Estimates, from a fitted model

Columns: ML-estimated coefficient of thermal conductivity [W/(m K)]; ML-estimated formation enthalpy [eV/atom]; ML-estimated temperature of fusion [kelvins]; ML-estimated highest optical mode frequency [meV]
Ti<sub>0.08</sub>V<sub>0.92</sub>S is 4.3 -1.15 1952 49.2
Ba<sub>0.2</sub>Ca<sub>0.808</sub>Mg<sub>0.984</sub>Zn<sub>0.005</sub>Rh<sub>0.003</sub>C<sub>2</sub>O<sub>6</sub> is 4.0 -2.41 1288 188
Sc<sub>2</sub>Si<sub>3</sub>N<sub>6</sub> (C2/m, monoclinic) is 13 -1.59 2158 130
CsSiN<sub>3</sub> is 2.7 -0.61 943 199
BaO<sub>3</sub> (P-42<sub>1</sub>m, tetragonal) is 1.7 -1.63 1098 120
V<sub>3</sub>S<sub>3.6</sub>O<sub>0.4</sub> is 3.1 -1.27 1622 56.6
NbCo<sub>0.9</sub>Cu<sub>0.1</sub>Sn is 6.5 -0.27 1569 34.6
EuTb<sub>2</sub>Te<sub>4</sub> is 0.9 -1.68 1673 20.1
Ag3InP2 is 2.3 -0.08 959 35.6
Al5As3Se3 is 5.2 -0.83 1558 53.4
Cr<sub>4</sub>SiTe<sub>4</sub> is 1.2 -0.29 1121 51.1
Sr<sub>3</sub>FeS<sub>2</sub>O<sub>8</sub> is 1.9 -2.42 1312 130
Sm<sub>0.1</sub>Gd<sub>1.9</sub>Hf<sub>2</sub>O<sub>7</sub> is 1.7 -3.83 2567 97.4
CsFeHAsO5 (P-1) is 2.2 -1.62 995 217
Zr<sub>2</sub>Co<sub>2</sub>NiAs<sub>3</sub> is 4.1 -0.78 1617 37.3
Sr<sub>3</sub>NiON<sub>2</sub> is 2.4 -1.36 1642 91.1
Ga<sub>2</sub>CuO<sub>4</sub> is 6.2 -1.85 1599 89.9
Tl<sub>0.1</sub>Cs<sub>0.9</sub>Cl is 0.46 -2.13 841 16.6
Hf3N2 is 21 -1.63 2984 65.3
BaAl<sub>2</sub>GeSe<sub>6</sub> is 0.69 -1.16 1220 49.5
Cd<sub>9</sub>CuSe<sub>3</sub>O<sub>19</sub> is 2.2 -1.21 1261 109
In0.2781Ag0.6489Te is 4.7 -0.21 865 21.9
La<sub>2</sub>Mn(SeO<sub>3</sub>)<sub>4</sub> is 1.5 -1.96 1090 106
ScTi<sub>2</sub>AgO<sub>6</sub> is 2.1 -2.95 1619 96.7
Zr<sub>0.784</sub>Sc<sub>0.336</sub>Ir<sub>0.98</sub>Sb<sub>0.9</sub> is 6.9 -1.02 2076 29.5
Zr<sub>0.8</sub>Fe<sub>0.2</sub>O<sub>1.9174</sub> (P4<sub>2</sub>/nmc, tetragonal) is 3.5 -3.37 2046 91.4
Ba<sub>3</sub>ZnSn<sub>2</sub>O<sub>6</sub> (P-3m1, trigonal) is 1.2 -2.32 1445 75.6
SbOsRu (F-43m, cubic) is 12 0.03 1886 31.7
BiAsPt is 4.6 -0.45 1294 26.9
RbAg<sub>2</sub>I<sub>3</sub> is 0.16 -0.78 631 17.6
Sc<sub>0.33</sub>Yb<sub>1.67</sub>Si<sub>2</sub>O<sub>7</sub> is 4.0 -3.50 2138 129
TlPb2I5 is 0.34 -0.62 656 13.3